Machine-learning estimates, not calculations

Calculations on a Mn–Lu defect pair (Mn_i–Lu_Hf) in m-HfO2 with surrogate hybrid DFT (HSE06) (remark: shallow levels aren't counted) yield a (3+/4+) defect level below the bottom of the conduction band of 4.8 eV.

With ML-predicted hybrid DFT (HSE06), we obtain for a C–Ti defect pair (C_i–Ti_C) in 4H-SiC a binding energy (Ti_C^{••} + C_i^{••} -> (Ti_C–C_i)^{••••}, > 0 is attractive) of 1.38 eV.